BaMg3(CO3)4 (space group P-1), at 300 K
functional: ML-DFT-r2SCAN
% of heat-carrying phonon scattering from 4ph processes: 19.0

NiGa2GeSe6 (space group C2/c)
functional: ML-r²SCAN+U
phonon free energy Fph(200 K): 2.2 meV atom⁻¹

barium terbium palladium oxide (BaTb2PdO5) (space group P4/mbm)
functional: ML-r²SCAN shifted to the HSE06 gap
no(589 nm): 2.17

HfSnAsSe6 (space group P3m1)
functional: ML-r²SCAN+rVV10
imaginary part of the dielectric function at 633 nm: 8.5

intermetallic Sc11Al2Zn6Pd5 (space group I4/mcm)
functional: ML-DFT-r2SCAN
ωp,min: 1.73 eV

InNO3 (space group Pbca)
functional: ML-r²SCAN shifted to the HSE06 gap
n∞: 1.91

cesium thallium cerium chloride (Cs2TlCeCl6) (space group P312)
functional: ML-r²SCAN+U
bulk modulus −V(∂P/∂V): 15 GPa

Hf3B2N2 (space group R-3m)
functional: ML-DFT-r2SCAN
absorptive part of the interband relative permittivity at 1 eV: 25.8